Surrogate-model predictions

Pm-3m ErMg(100) on Fm-3m Mg2Sn(110) by estimated r2SCAN+rVV10 (remark: this method failed a lab check: work of separation) → W_sep 1.74 J/m²
PtGe2(010) deposited on NbIr3(100) by estimated r2SCAN+rVV10 → W_sep 3.63 J/m²